Predictions of a model fitted to DFT for materials that may not exist (not simulated directly):

UCeFr₂S₆ in Fm3̄m by ML-r²SCAN+rVV10 → mass per unit volume 5.7 g/cm3
Os₂NiO₅ in Cmc2₁ by ML-r²SCAN+U → mass per unit volume 10 g/cm3
Al₂Zn₃PdSc₃ in P6̄2m by ML-r²SCAN → mass per unit volume 5.1 g/cm3
NiFe₅C₂ in I4/mcm by ML-r²SCAN → mass per unit volume 7.5 g/cm3
Cs2Ta2Te5 in Imma by ML-r²SCAN → mass per unit volume 5.9 g/cm3
Cu₂Te₃ in R3̄c by ML-r²SCAN → mass per unit volume 7.1 g/cm3
Cu₉Sr₃Si₂ in Immm by ML-r²SCAN → mass per unit volume 5.9 g/cm3
SnAlY₂ in Amm2 by ML-r²SCAN → mass per unit volume 5.0 g/cm3
PtNaAsSeS in P2₁ by ML-r²SCAN → mass per unit volume 5.9 g/cm3
Fe₇TiP₂O₁₆ in P1 by ML-r²SCAN+U → mass per unit volume 4.3 g/cm3
Zr₃Sc₃Ti₃Ge₄Pt₄ in Imm2 by ML-r²SCAN → mass per unit volume 8.8 g/cm3
Zn₂SrO₂ in P3̄m1 by ML-r²SCAN+rVV10 → mass per unit volume 5.4 g/cm3